A fitted model's guesses for known or invented materials (not first-principles results).

compound  symmetry  case  theory  remark  formation energy for E_F in the middle of the band gap [eV]
GdTa7O19  P-6c2  Sn dopant on a Gd site, optimal growth conditions for forming the defect  ML-r2SCAN with HSE06 band edges  further charges may be stable  0.5
NaLaGa4S8  Fddd  Na interstitial, optimal growth conditions for forming the defect  ML-r2SCAN with HSE06 band edges  further charges may be stable  0.0